ML estimates for real and hypothetical materials (not calculations):

## CoTi electrode on a-SiO2
ML-DFT (r2SCAN) results
remark: a learned potential made the glass; this method failed a lab check
effective work function: 3.73 eV

## MoPt on amorphous HfSiO4
ML-DFT (r2SCAN) results
remark: a learned potential made the glass; this method failed a lab check
effective work function: 4.67 eV

## largely disordered Ni3Hf electrode on a-ZrO2
ML-DFT (r2SCAN) results
remark: a learned potential made the glass; this method failed a lab check
effective work function: 3.82 eV

## WRu electrode on a-SiO2
ML-DFT (r2SCAN) results
remark: a learned potential made the glass; this method failed a lab check
effective work function: 4.21 eV

## W3Ta electrode on a-ZrO2
ML-DFT (r2SCAN) results
remark: a learned potential made the glass; this method failed a lab check
effective work function: 4.00 eV

## crystalline Ru3Zr electrode on a-Al2O3
ML-DFT (r2SCAN) results
remark: a learned potential made the glass; this method failed a lab check
effective work function: 4.26 eV

## largely disordered Zr3Ni electrode on a-SiO2
ML-DFT (r2SCAN) results
remark: a learned potential made the glass; this method failed a lab check
effective work function: 3.55 eV

## CaSc electrode on a-Al2O3, with 7 interfacial O atoms per nm²
ML-DFT (r2SCAN) results
remark: a learned potential made the glass; this method failed a lab check
effective work function: 3.12 eV

## Al3Nb electrode on a-Al2O3
ML-DFT (r2SCAN) results
remark: a learned potential made the glass; this method failed a lab check
effective work function: 3.73 eV

## Co3Sb on amorphous ZrO2
ML-DFT (r2SCAN) results
remark: a learned potential made the glass; this method failed a lab check
effective work function: 4.48 eV

## largely disordered Tc3Pb electrode on a-ZrO2
ML-DFT (r2SCAN) results
remark: a learned potential made the glass; this method failed a lab check
effective work function: 4.24 eV

## Al3Ti electrode on a-HfSiO4
ML-DFT (r2SCAN) results
remark: a learned potential made the glass; this method failed a lab check
effective work function: 3.90 eV

## crystalline OsRu electrode on a-Al2O3
ML-DFT (r2SCAN) results
remark: a learned potential made the glass; this method failed a lab check
effective work function: 4.93 eV

## Pt3La electrode on a-SiO2
ML-DFT (r2SCAN) results
remark: a learned potential made the glass; this method failed a lab check
effective work function: 3.74 eV

## PtV on amorphous HfO2
ML-DFT (r2SCAN) results
remark: a learned potential made the glass; this method failed a lab check
effective work function: 4.22 eV

## Ta3Fe on amorphous ZrO2
ML-DFT (r2SCAN) results
remark: a learned potential made the glass; this method failed a lab check
effective work function: 3.93 eV